Approximate values from a learned model for materials that may not exist (not simulated directly):

We ran ML-r2SCAN+rVV10 with HSE06 band edges on N vacancy in BeSnAsN [I212121] (remark: further charges may be stable) and found that its ε(0/+1) − Ev is 0.81 eV.

When Zn on Li's site in Li2MgBr4 [Cmmm] is calculated with ML-r2SCAN with HSE06 band edges (remark: further charges may be stable), the ε(0/+1) − Ev is 4.02 eV.

We ran ML-r2SCAN with HSE06 band edges on interstitial selenium in BaCuScSe3 [Cmcm] (remark: further charges may be stable) and found that its ε(0/+1) − Ev is 0.07 eV.

When an yttrium antisite on the thallium site in TlY2AlSe4 [I-42m] is calculated with ML-HSE06 (remark: further charges may be stable), the ε(0/+1) − Ev is 1.18 eV.

We ran ML-DD-RSH-CAM on Cl on O's site in V2O3(TeO4)2 [C2/c] (remark: further charges may be stable) and found that its ε(0/+1) − Ev is 2.34 eV.

We ran ML-r2SCAN with HSE06 band edges on oxygen replacing phosphorus in cadmium diphosphide [P43212] (remark: further charges may be stable) and found that its ε(0/+1) − Ev is 1.11 eV.

When F on S's site in GeS2 [I212121] is calculated with ML-r2SCAN+rVV10 with HSE06 band edges (remark: further charges may be stable), the ε(0/+1) − Ev is 1.67 eV.

We ran ML-r2SCAN with HSE06 band edges on indium replacing cadmium in AgCuCdSiSe4 [I-4] (remark: further charges may be stable) and found that its ε(0/+1) − Ev is 1.32 eV.

When a sulfur-site vacancy in LaSbS3 [C2/m] is calculated with ML-HSE06 (remark: further charges may be stable), the ε(0/+1) − Ev is 1.09 eV.

When interstitial fluorine in gallium fluoride [Im-3] is calculated with ML-HSE06 (remark: further charges may be stable), the ε(0/+1) − Ev is 1.28 eV.

We ran ML-HSE06 on Fe on Zn's site in CdZnS2 [Pna21] (remark: further charges may be stable) and found that its ε(0/+1) − Ev is 0.83 eV.

When N on O's site in RaSr2GaO4F [I4/mcm] is calculated with ML-HSE06 (remark: further charges may be stable), the ε(0/+1) − Ev is 1.54 eV.

We ran ML-r2SCAN with HSE06 band edges on Rh vacancy in Ca2InRh3O8 [R3m] (remark: further charges may be stable) and found that its ε(0/+1) − Ev is 0.41 eV.

We ran ML-HSE06 on silver replacing cadmium in rocksalt cadmium selenide (remark: further charges may be stable) and found that its ε(0/+1) − Ev is 0.29 eV.

We ran ML-HSE06 on P on O's site in V2TeO8 [Cm] (remark: further charges may be stable) and found that its ε(0/+1) − Ev is 2.29 eV.

We ran ML-DD-RSH-CAM on an oxygen-site vacancy in SrHfSiO5 [C2/c] (remark: further charges may be stable) and found that its ε(0/+1) − Ev is 6.35 eV.